non-crystalline aluminum indium lead oxide (In/(Al+In+Pb) = 0.24, Pb/(Al+In+Pb) = 0.1) by ML-r2SCAN+rVV10 (remark: a learned potential made the glass) -> per-atom formation energy -2.74 eV/atom
amorphous Si37Ge21Ti33S9 by ML-r2SCAN+rVV10 (remark: a learned potential made the glass) -> per-atom formation energy -0.35 eV/atom
non-crystalline hafnium silicon zirconium oxide (Hf₀.₄₄Si₀.₃₉Zr₀.₁₇O₂) by ML-r2SCAN+rVV10 (remark: a learned potential made the glass) -> per-atom formation energy -3.39 eV/atom
amorphous La59Hf24Ta17 oxide by ML-r2SCAN+rVV10 (remark: a learned potential made the glass) -> per-atom formation energy -3.66 eV/atom
non-crystalline tantalum barium tungsten oxide (Ba/(Ta+Ba+W) = 0.39, W/(Ta+Ba+W) = 0.21) by ML-r2SCAN+rVV10 (remark: a learned potential made the glass) -> per-atom formation energy -3.00 eV/atom
non-crystalline aluminum hafnium lutetium oxide (Hf/(Al+Hf+Lu) = 0.34, Lu/(Al+Hf+Lu) = 0.19) by ML-r2SCAN+rVV10 (remark: a learned potential made the glass) -> per-atom formation energy -3.52 eV/atom
non-crystalline S-Ag (29 at.% Ag, balance S) by ML-r2SCAN+rVV10 (remark: a learned potential made the glass) -> per-atom formation energy 0.06 eV/atom
amorphous Nb48Mg45Fe7 oxide by ML-r2SCAN+rVV10 (remark: a learned potential made the glass) -> per-atom formation energy -2.88 eV/atom
amorphous Al53Hf27Si16La4 oxide by ML-r2SCAN+rVV10 (remark: a learned potential made the glass) -> per-atom formation energy -3.35 eV/atom
amorphous Sb7Ge67Te26 by ML-r2SCAN+rVV10 (remark: a learned potential made the glass) -> per-atom formation energy 0.14 eV/atom
non-crystalline Te-Si (21 at.% Si, balance Te) by ML-r2SCAN+rVV10 (remark: a learned potential made the glass) -> per-atom formation energy 0.06 eV/atom
non-crystalline aluminum phosphorus silicon oxide (P/(Al+P+Si) = 0.14, Si/(Al+P+Si) = 0.11) by ML-r2SCAN+rVV10 (remark: a learned potential made the glass) -> per-atom formation energy -3.05 eV/atom